Estimates, from a fitted model

Columns: ML-estimated thermal conductivity [W m⁻¹ K⁻¹]; ML-estimated Debye temperature Θ_D [K]; ML-estimated formation enthalpy [eV atom⁻¹]; ML-estimated compression modulus [GPa]
chromium disulfide: 13.2 380 -0.76 59
CuInSO: 2.63 270 -0.98 87
BeNa3SiAs3: 2.32 280 -0.45 36.6
Bi1.06Ca2.92Ni0.08O0.05P0.97: 1.27 260 -1.19 47.4
Zr6As5Te [C2/m]: 7.3 330 -1.28 112
SnRb4Cl6: 0.462 150 -1.91 13.6
ZnCsCl3: 0.61 150 -1.88 13.7
RhZr2TlCa4O10: 1.41 450 -2.94 128
TmAsO: 6.4 280 -2.52 99
NbCoIn: 6.9 330 -0.15 160
Mg0.999Tm0.001WO4: 4.41 450 -2.63 155
Fe0.6Os0.4Sb2: 4.48 330 -0.08 102
Yb2BeTe4: 1.25 160 -1.18 40.1
Tl3Mg3Gd2Sb5: 1.50 180 -0.57 38.4
Sn3Mg4S10: 1.63 320 -1.06 56
Bi4Ni3Zr3: 2.98 270 -0.52 107
Zn0.8Be0.2Se [F-43m]: 5.4 290 -0.88 70
Li2BeBr4: 1.06 190 -1.61 17.5
HgH2S2: 1.22 150 -0.15 14.4
Ca4As2O9: 3.40 450 -2.74 83
Fe0.3Ga5La2.7O12: 2.95 430 -2.76 143
SeYSb [P4/nmm]: 10.8 260 -1.51 73
SnNb2Ho6S16: 0.87 290 -1.76 72
Ag10Tl2Te5Se2: 0.181 130 -0.16 42.1